Surrogate-model predictions

Fm-3m LaTe(100)/P-3m1 NiTe<sub>2</sub>(0001) by ML-estimated r2SCAN+rVV10 → W<sub>sep</sub> 1.33 J/m2
Fm-3m HoS(100)/Pnma LaFeO<sub>3</sub>(100) by ML-estimated r2SCAN+rVV10 (remark: this method failed a lab check: work of separation) → W<sub>sep</sub> 1.55 J/m2
P6<sub>3</sub>/mcm Zr<sub>5</sub>Si<sub>3</sub>(10-11)/R-3m RbSmS<sub>2</sub>(10-14) by ML-estimated r2SCAN+rVV10 (remark: this method failed a lab check: work of separation) → W<sub>sep</sub> 1.56 J/m2
Pmn2<sub>1</sub> Cu<sub>3</sub>AsS<sub>4</sub>(010)/P6<sub>3</sub>/m Si<sub>3</sub>N<sub>4</sub>(10-10) by ML-estimated r2SCAN+rVV10 → W<sub>sep</sub> 1.47 J/m2
P6<sub>3</sub>/mmc Ta<sub>2</sub>GaC(0001)/P4/nmm CuMnAs(100) by ML-estimated r2SCAN+rVV10 → W<sub>sep</sub> 3.71 J/m2
Fm-3m Al(111) on P4/nmm BaHfN2(001) by ML-estimated r2SCAN+rVV10 (remark: this method failed a lab check: work of separation) → W<sub>sep</sub> 0.97 J/m2
Pbam Bi<sub>2</sub>Al<sub>4</sub>O<sub>9</sub>(001)/P4mm BaTiO<sub>3</sub>(100) by ML-estimated r2SCAN+rVV10 → W<sub>sep</sub> 0.98 J/m2
Fm-3m Ni(111)/I4/mmm PbF<sub>4</sub>(001) by ML-estimated r2SCAN+rVV10 (remark: this method failed a lab check: work of separation) → W<sub>sep</sub> 1.7 J/m2
Fm-3m YSe(100)/Imm2 Cu<sub>2</sub>GeTe<sub>3</sub>(010) by ML-estimated r2SCAN+rVV10 → W<sub>sep</sub> 0.85 J/m2
P6<sub>3</sub>/mmc GaSe(0001)/P-31m Li<sub>2</sub>ZrF<sub>6</sub>(10-11) by ML-estimated r2SCAN+rVV10 → W<sub>sep</sub> 0.18 J/m2
P42/nmc HfO2(001) on Pnma LaAsTe(001) by ML-estimated r2SCAN+rVV10 → W<sub>sep</sub> 0.87 J/m2
P63/mmc AuSn(0001) on Pm-3m RbCaF3(100) by ML-estimated r2SCAN+rVV10 (remark: this method failed a lab check: work of separation) → W<sub>sep</sub> 0.41 J/m2